Rough figures, taken from calculations and perturbed at random

Crystal & Symmetry & System & Theory & Remark & Result \\
\hline
beta-Ga$_2$O$_3$ & C2/m & complex formed by a substitutional Ca impurity at the Ga site and a substitutional Li impurity at the Ga site & approximate hybrid DFT (HSE06) & - & (-/0) thermodynamic transition level below the conduction band edge 2.66 eV \\
quartz (SiO$_2$) & P3$_2$21 & complex formed by a substitutional Ge impurity at the Si site and a substitutional S impurity at the O site & approximate hybrid DFT (HSE06) & Ge_Si–S_O(+3) may not be converged; the host may rearrange around Ge_Si–S_O(+3) & (+/3+) thermodynamic transition level below the conduction band edge 7.38 eV \\
o-HfO$_2$ & Pca2$_1$ & complex formed by a substitutional Si impurity at the Hf site and a substitutional Y impurity at the Hf site & approximate hybrid DFT (HSE06) & the host may rearrange around Si_Hf–Y_Hf(+1) & (0/+) thermodynamic transition level below the conduction band edge 5.17 eV \\
GaN & - & complex formed by a substitutional Ca impurity at the Ga site and a N vacancy defect & approximate hybrid DFT (HSE06) & - & (+/2+) thermodynamic transition level below the conduction band edge 2.21 eV \\
monoclinic ZrO2 & P21/c & Cl on O's site next to interstitial H & approximate hybrid DFT (HSE06) & - & (-/0) thermodynamic transition level below the conduction band edge -0.02 eV \\
cubic Sc$_2$O$_3$ & - & complex formed by a substitutional N impurity at the O site and a substitutional Zr impurity at the Sc site & approximate hybrid DFT (HSE06) & - & (0/+) thermodynamic transition level below the conduction band edge 4.04 eV \\
sapphire (Al$_2$O$_3$) & - & substitutional C impurity at the O site & approximate hybrid DFT (HSE06) & - & (0/2+) thermodynamic transition level below the conduction band edge 5.18 eV \\